Estimates, from a fitted model

# ML-estimated formation enthalpy [eV/atom]; ML-estimated room-temperature thermal conductivity [W/(m K)]; ML-estimated atomic volume [Å³]; ML-estimated melting point [K]
SbOI: -0.93, 1.51, 25.4, 747
AsCs3N: -0.38, 0.57, 38.4, 704
Nd2O6SeSi2: -3.27, 2.24, 15.16, 1714
hexagonal CeSn5 (P6/mmm): -0.39, 19.0, 26.9, 1021
sodium tetratitanate (Na2Ti4O9): -3.07, 3.09, 11.98, 1622
Mn2SiTi: -0.53, 13.1, 12.51, 1798
CuV: 0.05, 34.8, 12.77, 1435
Te9As8: -0.05, 1.19, 27.2, 714
Ga5Gd2Ir: -0.73, 13.0, 18.84, 1594
Br7PTi: -0.89, 0.77, 33.5, 381
MoN3Rb3: -0.46, 1.71, 22.5, 965
Ba3Li15Br6N5: -1.12, 1.47, 17.99, 1026
K4Ga2HgP4: -0.52, 1.24, 27.2, 1012
Al2O5: -2.43, 10.7, 9.61, 1434
Nb5Al3: -0.30, 15.1, 17.01, 2058
I2O7: -0.14, 5.6, 14.39, 465